A fitted model's guesses for possibly hypothetical materials (not simulated directly).

rhombohedral SrSn2As2(0001) on a cubic SrCl2(111) substrate by ML-r2SCAN+rVV10 with HSE06 band edges (remark: this method failed a lab check) → ΦBn 2.29 eV
cubic TiN(100) on an orthorhombic La3TaO7(001) substrate by ML-r2SCAN+rVV10 with HSE06 band edges (remark: this method failed a lab check) → ΦBn 1.16 eV
Pm-3n Nb3Au(100) on Pca21 ZrO2(100), fit 2 by ML-r2SCAN+rVV10 with HSE06 band edges (remark: this method failed a lab check) → ΦBn 1.12 eV
cubic FeNi3(100) on a trigonal SrZn2P2(0001) substrate by ML-r2SCAN+rVV10 with HSE06 band edges (remark: this method failed a lab check) → ΦBn 0.49 eV
Fm-3m YH2(111) on P42/nmc ZrO2(101) by ML-r2SCAN+rVV10 with HSE06 band edges (remark: this method failed a lab check) → ΦBn 0.92 eV
cubic LaPt2(100) on a cubic HfO2(110) substrate by ML-r2SCAN+rVV10 with HSE06 band edges (remark: this method failed a lab check) → ΦBn 1.76 eV
Fm-3m Au(111) on C2/c Y2SiO5(11-1) by ML-r2SCAN+rVV10 with HSE06 band edges (remark: this method failed a lab check) → ΦBn 3.61 eV
cubic Laves phase NdMg2(100) on a rhombohedral LaAlO3(11-20) substrate by ML-r2SCAN+rVV10 with HSE06 band edges (remark: this method failed a lab check; 4f levels left out) → ΦBn 0.86 eV
Fm-3m TiN(100) on Fm-3m Li2Se(110) by ML-r2SCAN+rVV10 with HSE06 band edges (remark: this method failed a lab check) → ΦBn 1.20 eV
α-Ti3AlC2(0001) on a cubic MgS(100) substrate by ML-r2SCAN+rVV10 with HSE06 band edges (remark: this method failed a lab check) → ΦBn 0.06 eV
α-Ti3SiC2(0001) on a tetragonal InGaP2(100) [zincblende (110)] substrate by ML-r2SCAN+rVV10 with HSE06 band edges (remark: this method failed a lab check) → ΦBn 0.68 eV
hexagonal Co(10-10) on a cubic BeSe(100) substrate by ML-r2SCAN+rVV10 with HSE06 band edges (remark: this method failed a lab check) → ΦBn 2.01 eV
rhombohedral Ni3S2(01-12) on an orthorhombic Cd2GeAs4(001) substrate by ML-r2SCAN+rVV10 with HSE06 band edges (remark: this method failed a lab check) → ΦBn 0.62 eV
tetragonal Cr5B3(101) on a tetragonal InGaP2(100) [zincblende (110)] substrate by ML-r2SCAN+rVV10 with HSE06 band edges (remark: this method failed a lab check) → ΦBn 0.67 eV
3C-Ag(100) on a tetragonal AlGaAs2(100) [zincblende (110)] substrate by ML-r2SCAN+rVV10 with HSE06 band edges (remark: this method failed a lab check) → ΦBn 1.05 eV
Cu3Au-type HfIr3(100) on a cubic CdSe(110) substrate by ML-r2SCAN+rVV10 with HSE06 band edges (remark: this method failed a lab check) → ΦBn -0.29 eV